According to ML-r2SCAN, Ga3AlY in Cmcm has a root-mean-square Fermi velocity of 7.53 ×10⁵ m/s. At the ML-r2SCAN level, LaZrSi9Ni12P10 in Pmmm shows a root-mean-square Fermi velocity of 3.23 ×10⁵ m/s. According to ML-r2SCAN, Ru7Os7Nb14Ta14La3 in P4/mnc has a root-mean-square Fermi velocity of 4.00 ×10⁵ m/s. At the ML-r2SCAN level, NiAsTe in Pmn2_1 shows a root-mean-square Fermi velocity of 5.17 ×10⁵ m/s. According to ML-r2SCAN, PdMgSr in P-62m has a root-mean-square Fermi velocity of 6.03 ×10⁵ m/s. According to ML-r2SCAN, ordered Hf2.5Ti0.5In2 in P4/mmm has a root-mean-square Fermi velocity of 4.32 ×10⁵ m/s. At the ML-r2SCAN level, Au3RhY2 in P4mm shows a root-mean-square Fermi velocity of 4.62 ×10⁵ m/s. According to ML-r2SCAN, Ga8Zn4Ti9Sc3 in P-3m1 has a root-mean-square Fermi velocity of 1.97 ×10⁵ m/s. According to ML-r2SCAN, YCr2Al20 in Fd-3m has a root-mean-square Fermi velocity of 3.66 ×10⁵ m/s. According to ML-r2SCAN, Rh3Co6FeCr4Ti5 in P4/mmm has a root-mean-square Fermi velocity of 2.69 ×10⁵ m/s. At the ML-r2SCAN level, Al16Co7La6 in Fm-3m shows a root-mean-square Fermi velocity of 2.07 ×10⁵ m/s. At the ML-r2SCAN level, Au10Pd2Ba in Fmmm shows a root-mean-square Fermi velocity of 7.27 ×10⁵ m/s. At the ML-r2SCAN level, Al3MgCu in I-4m2 shows a root-mean-square Fermi velocity of 10.3 ×10⁵ m/s. According to ML-r2SCAN, Zn7Pd9Sb8 in Fm-3m has a root-mean-square Fermi velocity of 6.44 ×10⁵ m/s. At the ML-r2SCAN level, K2Sr3In5Ti in P-6m2 shows a root-mean-square Fermi velocity of 2.58 ×10⁵ m/s. At the ML-r2SCAN level, Ga3Au4Ba2Sb in P-4m2 shows a root-mean-square Fermi velocity of 5.27 ×10⁵ m/s. At the ML-r2SCAN level, Ba2VMoO6 in Fm-3m shows a root-mean-square Fermi velocity of 3.04 ×10⁵ m/s. At the ML-r2SCAN level, Ga6Ni3Y2 in P-62m shows a root-mean-square Fermi velocity of 4.51 ×10⁵ m/s. According to ML-r²SCAN+rVV10, Ti2NbTe6 in C2/m has a root-mean-square Fermi velocity of 3.90 ×10⁵ m/s. At the ML-r2SCAN level, CuCoTa2 in P4/mmm shows a root-mean-square Fermi velocity of 4.00 ×10⁵ m/s. According to ML-r2SCAN, PtV12Ge3 in Pmmm has a root-mean-square Fermi velocity of 1.46 ×10⁵ m/s. At the ML-r2SCAN level, Pt3CuZr16C12 in Cmmm shows a root-mean-square Fermi velocity of 3.39 ×10⁵ m/s. According to ML-r2SCAN, Pd5Ge in Cmmm has a root-mean-square Fermi velocity of 4.26 ×10⁵ m/s. According to ML-r2SCAN, ZnScY in Pnma has a root-mean-square Fermi velocity of 2.52 ×10⁵ m/s.